Machine-learning estimates, not calculations

Formula; Functional; Remark; Ideal work of separation [J m⁻²]
cubic NiAl(110)/tetragonal NbGa3(112) stack; estimated r2SCAN+rVV10; -; 2.7
orthorhombic CuSe2(101)/cubic Ti3AlC(110) stack; estimated r2SCAN+rVV10; -; 4.4
cubic Co2MnGa(110)/monoclinic Ca3WO6(10-1) stack; estimated r2SCAN+rVV10; this method failed a lab check: work of separation; 1.8
hexagonal Re(10-10)/orthorhombic Ag2BaSnSe4(001) stack; estimated r2SCAN+rVV10; this method failed a lab check: work of separation; 2.2
Fm-3m TiN(100) on I-4 ZnIn2Se4(100); estimated r2SCAN+rVV10; this method failed a lab check: work of separation; 0.6
orthorhombic ZrPtGe(001)/cubic AlP(111)B stack; estimated r2SCAN+rVV10; this method failed a lab check: work of separation; 2.5
hexagonal PdTe(0001)/monoclinic HfSe3(001) stack; estimated r2SCAN+rVV10; this method failed a lab check: work of separation; 0.7
Cmcm ScGe2(021) on Pm-3m BaZrO3(110); estimated r2SCAN+rVV10; this method failed a lab check: work of separation; 1.2
cubic ZrC(100)/cubic TaC(100) stack; estimated r2SCAN+rVV10; -; 1.4
P4/mmm MnPt(110) on Fm-3m LiI(110); estimated r2SCAN+rVV10; this method failed a lab check: work of separation; 0.8
P6422 TaSi2(10-11) on Fd-3m LaPt2(111); estimated r2SCAN+rVV10; -; 3.3
P63/mmc Zr(10-11) on P-6m2 MoC(11-20); estimated r2SCAN+rVV10; -; 4.5
cubic TbAs(100)/hexagonal LaZn5(10-10) stack; estimated r2SCAN+rVV10; -; 1.8
cubic Pt(111)/hexagonal NiSb(10-10) stack; estimated r2SCAN+rVV10; -; 2.5
Im-3m V(100) on R-3m NaInS2(10-11); estimated r2SCAN+rVV10; this method failed a lab check: work of separation; 2.6
monoclinic NbTe2(20-1)/hexagonal Zn(10-10) stack; estimated r2SCAN+rVV10; -; 0.6